Estimates for ideal, clean interfaces

Calculations on I41/amd TiO2(101) on I-42d CdSnAs2(110) with estimated r²SCAN+rVV10 yield an ideal work of separation of 0.3 J/m^2.
With estimated r²SCAN+rVV10, we obtain for LaRu$_{2}$ (111) [Fd$\bar{3}$m] with a PtTe$_{2}$ (0001) [P$\bar{3}$m1] overlayer an ideal work of separation of 1.8 J/m^2.
Calculations on Ga$_{2}$O$_{3}$ (100) [C2/m] with a Ti$_{8}$C$_{5}$ (01$\bar{1}$2) [R$\bar{3}$m] overlayer with estimated r²SCAN+rVV10 (remark: this method failed a lab check: work of separation) yield an ideal work of separation of 2.5 J/m^2.
With estimated r²SCAN+rVV10, we obtain for Mg$_{2}$Sn (110) [Fm$\bar{3}$m] with an YSe (100) [Fm$\bar{3}$m] overlayer (remark: this method failed a lab check: work of separation) an ideal work of separation of 0.7 J/m^2.